Machine-learning estimates, not calculations

compound  symmetry  system  theory  binding energy (positive if they attract) (between neutral defects) [eV]
wurtzite GaN  P6<sub>3</sub>mc, #186  Br<sub>N</sub>-Ca<sub>Ga</sub> complex  ML-HSE  3.37